SnBO₃ (#15)
functional: ML-DFT-HSE06
optical dielectric constant: 3.77